crystal & symmetry & case & method & result \\
\hline
Sr3Y2P4 & R3 & - & ML-HSE06 with spin-orbit coupling where it matters, averaged at 300 K, over all directions & mean hole mass in HSE06 0.57 mₑ \\
Na2Pr2B2TeS10 & P21/c & Na vacancy hopping, ion charge: 1, path: the easiest & ML-r2SCAN on a learned potential's paths & migration barrier 0.53 eV \\